- BaTi2Ni3S2O14 (space group No. 115): ML-r2SCAN+U and PBEsol+U ε_s 13.0
- Rb3In29Sb7As23 (space group No. 215): ML-r2SCAN and r2SCAN+rVV10 ε_s 16.9
- Fr2RbVF6 (space group R-3m): ML-r2SCAN+U and HSE06 ε_s 7.5
- CsLi2Yb(VO4)2 (space group No. 164): ML-r2SCAN and HSE06 ε_s 9.1
- ErBiO4 (space group C2/c): ML-r2SCAN ε_s 19.8
- GdNb3O9 (gadolinium niobium oxide) (space group No. 26): ML-r2SCAN ε_s 59.6
- CuAsF5 (space group No. 15): ML-r2SCAN+rVV10 and HSE06 ε_s 7.4
- NbSiO4 (space group No. 141): ML-r2SCAN ε_s 11.7
- NaHf8Sc7N18 (space group P-31m): ML-r2SCAN ε_s 46.8
- GeMoO4 (space group No. 65): ML-PBEsol+U ε_s 18.6
- PrHfF7 (praseodymium hafnium fluoride) (space group No. 69): ML-r2SCAN ε_s 7.5
- TcLaW2N6 (technetium lanthanum tungsten nitride) (space group No. 11): ML-r2SCANh ε_s 28.3